Estimates for ideal, clean interfaces

{"compound": "P63/mmc Ti2InN(10-10) on Pm-3m SmRh(110)", "method": "ML-predicted r2SCAN+rVV10", "W_sep [J/m²]": 2.1}
{"compound": "Co2Si(001) on top of KDyS2(10-14)", "method": "ML-predicted r2SCAN+rVV10", "remark": "this method failed a lab check: work of separation", "W_sep [J/m²]": 1.2}
{"compound": "Fm-3m PrH2(110) on Fm-3m SnTe(110)", "method": "ML-predicted r2SCAN+rVV10", "remark": "this method failed a lab check: work of separation", "W_sep [J/m²]": 1.1}
{"compound": "P-3m1 Cs2PtC2(10-10) on I-42d ZnGeP2(110)", "method": "ML-predicted r2SCAN+rVV10", "W_sep [J/m²]": 0.5}
{"compound": "MoP(0001) on top of ScRh3(111)", "method": "ML-predicted r2SCAN+rVV10", "W_sep [J/m²]": 4.8}
{"compound": "Pm-3m YMg(100) on Pm-3m TbZn(110)", "method": "ML-predicted r2SCAN+rVV10", "W_sep [J/m²]": 2.2}
{"compound": "P-6m2 GaSe(0001) on I4/mmm Bi2O2Se(112)", "method": "ML-predicted r2SCAN+rVV10", "W_sep [J/m²]": 0.3}
{"compound": "ZrRh3(100) on top of Si(100)", "method": "ML-predicted r2SCAN+rVV10", "remark": "this method failed a lab check: work of separation", "W_sep [J/m²]": 5.6}
{"compound": "HoHg(100) on top of TaON(100)", "method": "ML-predicted r2SCAN+rVV10", "remark": "this method failed a lab check: work of separation", "W_sep [J/m²]": 3.2}
{"compound": "TaN(11-20) (P-62m) on top of AgInSe2(110)", "method": "ML-predicted r2SCAN+rVV10", "remark": "this method failed a lab check: work of separation", "W_sep [J/m²]": 0.6}
{"compound": "P4/mmm CoPt(101) on Pnma Sr2Si(100)", "method": "ML-predicted r2SCAN+rVV10", "remark": "this method failed a lab check: work of separation", "W_sep [J/m²]": 1.5}
{"compound": "P-6m2 ZrTe(11-20) on I41md TaP(103)", "method": "ML-predicted r2SCAN+rVV10", "W_sep [J/m²]": 1.9}